Source of all values: a machine-learned model estimating the named method's output, not calculations or measurements. Some random noise has been added.

This section concerns the interface between In(101) and MgB2(10-11) (aluminium diboride structure) containing 10.4 atoms of F per square nanometre (remark: this method has passed no lab check, and failed one on pairs that react), whose work of separation after relaxation in ML-predicted r2SCAN+rVV10 is 0.4 J/m².
Within the ML-predicted r2SCAN approximation, the impurity-modified work of separation for Zr-ended aluminium diboride-type ZrB2(0001) covered first with Cl at 9.8 atoms per nm² and then with Al3Sc(111) (remark: not checked against measurements) takes the value 0.0 J/m².
The predicted relaxed separation work for Ag(001) on WSi2(001) (molybdenum disilicide structure) with 2/3 ML of N trapped beneath the film (remark: this method has passed no lab check, and failed one on pairs that react), using ML-predicted r2SCAN+rVV10, is 1.8 J/m2.
Property: energy of segregation (dopant at the optimal interface site minus dopant in the semiconductor); system: the EuSi2/Si(001) heterointerface hosting one Te atom in place of a host Si atom (remark: an idealized interface); ML-predicted r2SCAN value: -4.19 eV.
The predicted solute segregation energy (energy with the dopant at its preferred interface site less that with it in the semiconductor) for TiSi on SiGe(110) with Be occupying one Si site at the interface (remark: an idealized interface), using ML-predicted r2SCAN, is -1.4 eV.
The ML-predicted HSE06 pair dissociation energy (energy needed to split the neutral pair into isolated neutral defects) for a substitutional Bi atom and the Au_Si substitutional defect on neighbouring sites in silicon is 1.4 eV.
